Estimates, from a fitted model

Each compound, then its ML-estimated highest zone-center phonon frequency [cm⁻¹]
PrAgC2: 1400
InCl2: 310
Zn2Ag3SbS6: 370
tetragonal NbSnP (P4/nmm, No. 129): 370
Gd3Nd2Ge4 (Pnma): 210
Lu2CaMnO6: 690
Pd2.8Ni0.2Ge: 250
Sc0.2Ga1.8O3: 770
tetragonal TlS3 (I4/mcm, No. 140): 460
BaSnGe1.2Si1.8O9: 1100
Hf0.4Zr0.6SiO4: 1000
CrCuTe2: 250
K3TeO3Cl: 670
NaTiBi2Se6: 260
Bi3S2BrO6: 860
hexagonal Zn0.08Cd0.92O (P63mc, No. 186): 500